crystal & method & remark & static relative permittivity ε$_r$ \\
\hline
melt-quenched amorphous indium germanium calcium oxide (In$_{0.54}$Ge$_{0.37}$Ca$_{0.09}$O$_{1.64}$) & ML-r²SCAN & a learned potential made the glass & 12.9 \\
melt-quenched amorphous magnesium phosphorus yttrium oxide (Mg$_{0.71}$P$_{0.18}$Y$_{0.11}$O$_{1.325}$) & ML-r²SCAN & a learned potential made the glass & 10.0 \\